Estimated by a model fitted to DFT

* hexagonal Sm(0001)/tetragonal MnIr(110): ML-estimated r2SCAN+rVV10 work of separation 3.44 J/m^2